These calculated values have been blurred a little, so none is exact.

Modelling Sc$_{\mathrm{Ga}}$-Sc$_{\mathrm{Ga}}$ in GaN with approximate hybrid DFT (HSE06), one finds that the binding energy (positive if they attract) (between neutral defects) is about 0.0 eV.
The short answer is that the approximate r²SCAN with HSE06 band edges electron barrier for NbS on GaAs(001) (remark: this method failed its lab check) is about 0.6 eV.
The approximate r²SCAN+rVV10 with HSE06 band edges conduction offset (film less substrate) for AlSb(100) [F-43m] with an AlInAs$_2$(100) [P-4m2] [zincblende (110)] overlayer is about -1.0 eV.
The predicted valence offset (film less substrate) for P63/mmc BaAgSb(0001) on R-3m LiCoO2(0001), using approximate r²SCAN+rVV10 with HSE06 band edges, is about 2.9 eV.
Based on approximate r²SCAN+rVV10 with HSE06 band edges, the electron barrier for I4/mmm WSi2(001) on Fd-3m ZnAl2O4(110) (remark: this method failed a lab check: a barrier's change between two metals on one substrate) is estimated at about 1.8 eV.
The short answer is that the approximate r²SCAN+rVV10 work of separation for Ba(110) on top of TiAl-terminated antiperovskite-structured Ti$_3$AlN(001) is 1.33 J/m².
The entry for Va$_{\mathrm{O}}$-mediated S$_{\mathrm{O}}$ diffusion in corundum Al$_2$O$_3$ (q=+2) records the approximate hybrid DFT (HSE06) migration barrier (in all three dimensions) as 1.76 eV.
[approximate hybrid DFT (HSE06)] The binding energy (positive if they attract) (Fermi level at the conduction band's bottom) for Al on Ga's site next to a vacancy of N in wurtzite GaN (P63mc) is about -0.42 eV.
Approximate HSE06 with spin–orbit coupling predicts the electron barrier from the first layer into the second for the Al$_x$Ga$_{1-x}$P (x = 0.8125)–ZnS$_{1-x}$Se$_x$ (x = 0.1875) heterointerface, strained to ZnS$_{0.8125}$Se$_{0.1875}$ (110) (remark: this method failed a lab check: barrier for electrons) to be 0.70 eV.
Q: What is the approximate hybrid DFT (HSE06) binding energy (positive if they attract) (C_N(0) + v_N(+1) → C_N–v_N(+1)) for C$_{\mathrm{N}}$-Va$_{\mathrm{N}}$ in AlN? A: about 0.5 eV.
